ML estimates for known or invented materials (not simulated directly).

Q: What does ML-r²SCAN+rVV10 with HSE06 band edges give for Pm-3m CsAu(110) on Pm-3m BaSnO3(110), fit 2?
A: The ΔE_v (CsAu relative to BaSnO3) is 2.24 eV.

Task: estimate the ML-r²SCAN with HSE06's shift result for glassy Si–As–P–Te (18 at.% Si, 29 at.% As, 23 at.% P and 30 at.% Te) (remark: a learned potential made the glass; this method failed a lab check).
Answer: predicted Tauc band gap 0.82 eV

Q: What does ML-RPBE give for a (0001)-oriented LaGdO2 surface (space group R-3m)?
A: The E_ads(H) from RPBE is -0.71 eV.

Task: estimate the ML-r²SCAN+rVV10 with HSE06 band edges result for a gold(110) contact to CaPtO3(010) (remark: this method failed a lab check).
Answer: n-type SBH 1.70 eV

Q: What does ML-r2SCAN meta-GGA give for a (0 0 1)-oriented Y2Pd3Ru4 surface (space group Cmcm)?
A: The surface formation energy is 1.67 J m-2.

Task: estimate the ML-r²SCAN+rVV10 result for palladium(111)/beryllium(0001) (remark: this method failed a lab check).
Answer: work of interfacial separation 4.53 J m-2

Q: What does ML-r²SCAN+rVV10 with HSE06 band edges give for antisite Si on the Se sublattice in Cu2ZnSiSe4 (copper zinc silicon selenide) (space group P-42m) (remark: further charges may be stable)?
A: The (0/−) level relative to the valence band maximum is 0.74 eV.

Q: What does ML-r2SCAN meta-GGA give for K2Al2Te3MoO16 (space group C2/m)?
A: The electron effective mass is 1.59 m_e.

Task: estimate the ML-r²SCAN+rVV10 with HSE06 band edges result for the 1L-MoSi2N4/niobium nitride (100) interface (remark: this method failed a lab check).
Answer: n-type SBH -0.15 eV

Q: What does an ML model of the study of a defect (r²SCAN, against HSE06's band edges) give for a S interstitial defect in MgMoO4 (magnesium molybdate) (space group C2/m) (remark: further charges may be stable)?
A: The defect formation enthalpy at mid-gap E_F under the growth conditions most favourable to the defect is 3.13 eV.

Task: estimate the ML-r2SCAN meta-GGA result for NaZr6Ta6As3C6Cl6 (space group Pbam).
Answer: bulk modulus B_0 58 GPa

Q: What does ML-r²SCAN+rVV10 give for P63/mmc ZrNi3(10-10) on Im-3m Ta(110) (remark: this method failed a lab check)?
A: The work of interfacial separation is 5.06 J m-2.

Q: What does ML-r²SCAN+rVV10 with HSE06 band edges give for Al(111) on Li3PO4(110) (lithiophosphate structure)?
A: The n-type SBH is 3.84 eV.

Task: estimate the ML-r²SCAN+rVV10 result for Y2Cu2ScO4Se2 (space group P4/mmm).
Answer: shear modulus G 48.5 GPa

Task: estimate the ML-r2SCAN meta-GGA result for LaAg7Zn5 (space group Imm2).
Answer: E_form -0.15 eV atom⁻¹

Task: estimate the ML-r²SCAN+rVV10 result for SrCu2GeS4 (space group C2221) (at 300 K).
Answer: lattice thermal conductivity κ_l in the absence of isotopic disorder 1.47 W m⁻¹ K⁻¹

Task: estimate the ML-r²SCAN+rVV10 with HSE06 band edges result for monolayer MoSSe (S side down) on Ti(0001) (remark: this method failed a lab check).
Answer: n-type SBH 0.80 eV

Q: What does ML-r²SCAN+rVV10 give for Mn2Si2O7 (space group Fd-3m)?
A: The bulk modulus B_0 is 268 GPa.

Q: What does ML-r2SCAN meta-GGA give for a (0 0 1)-oriented Co3B2 surface (space group P4/mbm)?
A: The adsorption energy E_ads of F at the r2SCAN level is -0.88 eV.

Q: What does ML-r²SCAN+rVV10 give for the MgCl2 homobilayer (remark: this method failed a lab check)?
A: The interlayer separation energy is 0.168 J m-2.

Q: What does ML-HSE06 hybrid DFT give for interstitial Sr in Sr2ZnMoO6 (space group I4/m) (remark: further charges may be stable)?
A: The (0/−) level relative to the valence band maximum is 3.31 eV.

Q: What does ML-r²SCAN+rVV10 give for R-3c Al6Ge5(11-20) on P-3m1 La2O2S(0001) (remark: this method failed a lab check)?
A: The work of interfacial separation is 1.21 J m-2.

Task: estimate the ML-r2SCAN meta-GGA result for Er3TaNb2O12 (space group P1).
Answer: high-frequency dielectric constant 4.76

Q: What does ML-r2SCAN meta-GGA give for VMnCoSi (space group F-43m)?
A: The bulk modulus B_0 is 240 GPa.

Task: estimate the ML-r2SCAN meta-GGA result for TaNiRhCu (space group I-4m2).
Answer: E_form -0.36 eV atom⁻¹

Task: estimate the ML-r²SCAN+rVV10 result for Sc2Cl3 (space group C2/m).
Answer: predicted energy band gap 0.76 eV

Task: estimate the ML-r2SCAN meta-GGA result for the (102) surface of ScAsSe (space group Pnma).
Answer: WF 5.00 eV

Q: What does ML-r²SCAN+rVV10 with HSE06 band edges give for a TbHg(110) contact to aluminum nitride (11-20) (remark: this method failed a lab check; 4f levels left out)?
A: The n-type SBH is 2.60 eV.

Task: estimate the ML-r²SCAN+rVV10 result for SrYCuTe3 (space group Cmcm).
Answer: m_h* 0.51 m_e

Task: estimate the ML-r²SCAN with HSE06's shift result for glassy Si-Al-O-N (cation ratio Si:Al = 56:44, N/(N+O) = 0.32) (remark: a learned potential made the glass; this method failed a lab check).
Answer: predicted Tauc band gap 5.42 eV

Q: What does ML-HSE06 with spin–orbit coupling give for Al0.875In0.125N/Ga0.125Al0.875N, pseudomorphic on AlN(0001) (remark: this method failed a lab check)?
A: The ΔE_v (In0.125Al0.875N relative to Al0.875Ga0.125N) is 0.31 eV.

Q: What does ML-r²SCAN+rVV10 with HSE06 band edges give for the rubidium hexachloroplumbate (110)/t-HfO2(100) interface?
A: The ΔE_v (Rb2PbCl6 relative to HfO2) is -1.02 eV.